Estimated by a model fitted to DFT

Crystal & Method & Remark & Result \\
\hline
InTe(111)/TaP(103) interface & ML-r²SCAN+rVV10 & - & work per unit area to separate the interface into two free surfaces 1.2 J/m2 \\
W$_{2}$C(010)/YPt$_{3}$(111) interface & ML-r²SCAN+rVV10 & - & work per unit area to separate the interface into two free surfaces 4.38 J/m2 \\
Sb(0001) on top of MoN-terminated MoN(11−20) & ML-r²SCAN+rVV10 & this method has passed no lab check, and failed one on pairs that react & reversible work per unit area to separate the interface into two free surfaces 1.31 J/m2 \\
Ti$_{3}$Se$_{4}$(10-10)/Sr$_{4}$P$_{2}$O(001) interface & ML-r²SCAN+rVV10 & this method failed a lab check: work of separation & work per unit area to separate the interface into two free surfaces 1.08 J/m2 \\
Im-3m Na(100) on Pnma SrHfO3(010) & ML-r²SCAN+rVV10 & this method failed a lab check: work of separation & work per unit area to separate the interface into two free surfaces 0.96 J/m2 \\
FeCo(110)/AgCu$_{2}$PS$_{4}$(010) interface & ML-r²SCAN+rVV10 & this method failed a lab check: work of separation & work per unit area to separate the interface into two free surfaces 1.95 J/m2 \\
Pb(111)/KTbS$_{2}$(10-14) interface & ML-r²SCAN+rVV10 & this method failed a lab check: work of separation & work per unit area to separate the interface into two free surfaces 0.49 J/m2 \\
Co$_{2}$AlSi$_{2}$(0001)/Mg(0001) interface & ML-r²SCAN+rVV10 & - & work per unit area to separate the interface into two free surfaces 2.01 J/m2 \\
Im-3m Ta(110) on Cmcm SnSe(010) & ML-r²SCAN+rVV10 & this method failed a lab check: work of separation & work per unit area to separate the interface into two free surfaces 2.82 J/m2 \\
tetragonal YSi$_{2}$(103)/HfRu(110) interface & ML-r²SCAN+rVV10 & - & work per unit area to separate the interface into two free surfaces 3.13 J/m2 \\
AgMg(110) on B-ended ReB2(0001) (rhenium diboride structure) & ML-r²SCAN+rVV10 & this method has passed no lab check, and failed one on pairs that react & reversible work per unit area to separate the interface into two free surfaces 1.8 J/m2 \\
GaP(110)/TlBiTe$_{2}$(10-14) interface & ML-r²SCAN+rVV10 & - & work per unit area to separate the interface into two free surfaces 0.55 J/m2 \\
Ca(111) on TiSi2(001) (C49 structure) & ML-r²SCAN+rVV10 & this method has passed no lab check, and failed one on pairs that react & reversible work per unit area to separate the interface into two free surfaces 1.86 J/m2 \\
Ru(10-11)/ZrRh$_{3}$(100) interface & ML-r²SCAN+rVV10 & - & work per unit area to separate the interface into two free surfaces 5.11 J/m2 \\
Re(0001) on top of Ca-terminated CaTiO$_{3}$(010) & ML-r²SCAN+rVV10 & this method failed a lab check: a work of adhesion's change between two substrates & reversible work per unit area to separate the interface into two free surfaces 1.19 J/m2 \\
CuAu$_{3}$(110)/NbIr(110) interface & ML-r²SCAN+rVV10 & - & work per unit area to separate the interface into two free surfaces 3.49 J/m2 \\
TbTe(100)/MoB(001) interface & ML-r²SCAN+rVV10 & - & work per unit area to separate the interface into two free surfaces 1.9 J/m2 \\
Zn(0001) on top of C54-type TiSi$_{2}$(111) & ML-r²SCAN+rVV10 & this method has passed no lab check, and failed one on pairs that react & reversible work per unit area to separate the interface into two free surfaces 1.41 J/m2 \\
P63/mmc BaAgP(0001) on I4/mmm Pr2O2Te(103) & ML-r²SCAN+rVV10 & - & work per unit area to separate the interface into two free surfaces 0.5 J/m2 \\
P63/mmc BaAgP(10-10) on Fm-3m PbTe(100) & ML-r²SCAN+rVV10 & - & work per unit area to separate the interface into two free surfaces 0.73 J/m2 \\
Ta$_{2}$Se(001)/Ag$_{2}$GeO$_{3}$(001) interface & ML-r²SCAN+rVV10 & this method failed a lab check: work of separation & work per unit area to separate the interface into two free surfaces 0.74 J/m2 \\
hexagonal NbAu2(10-11)/rhombohedral BaSnF6(11-20) junction & ML-r²SCAN+rVV10 & this method failed a lab check: work of separation & work per unit area to separate the interface into two free surfaces 0.72 J/m2 \\
La(111) on top of Si$_{2}$N$_{2}$O(110) & ML-r²SCAN+rVV10 & this method failed its lab check & reversible work per unit area to separate the interface into two free surfaces 2.6 J/m2 \\
TiCoSb(110)/SrBiO$_{3}$(10-1) interface & ML-r²SCAN+rVV10 & - & work per unit area to separate the interface into two free surfaces 3.53 J/m2 \\
Ir$_{3}$Si$_{4}$(100)/PtP$_{2}$(100) interface & ML-r²SCAN+rVV10 & this method failed a lab check: work of separation & work per unit area to separate the interface into two free surfaces 2.73 J/m2 \\
Li$_{2}$AgSb(110)/PrScO$_{3}$(100) interface & ML-r²SCAN+rVV10 & - & work per unit area to separate the interface into two free surfaces 0.98 J/m2 \\
CoGa(111)/RbHoSe$_{2}$(0001) interface & ML-r²SCAN+rVV10 & this method failed a lab check: work of separation & work per unit area to separate the interface into two free surfaces 0.49 J/m2 \\
Ta$_{2}$Si(101)/RbLuO$_{2}$(10-14) interface & ML-r²SCAN+rVV10 & this method failed a lab check: work of separation & work per unit area to separate the interface into two free surfaces 1.02 J/m2 \\
Pm-3m ScAl3(111) on Pm-3m BaZrO3(100) & ML-r²SCAN+rVV10 & this method failed a lab check: work of separation & work per unit area to separate the interface into two free surfaces 1.22 J/m2 \\
P63/mcm Zr5Al3C(10-10) on Cmcm YGe3(010) & ML-r²SCAN+rVV10 & - & work per unit area to separate the interface into two free surfaces 3.43 J/m2 \\
MgPd(110)/Ni(100) interface & ML-r²SCAN+rVV10 & - & work per unit area to separate the interface into two free surfaces 3.32 J/m2 \\
LiCl(100)/ZrCoBi(100) interface & ML-r²SCAN+rVV10 & - & work per unit area to separate the interface into two free surfaces 0.64 J/m2 \\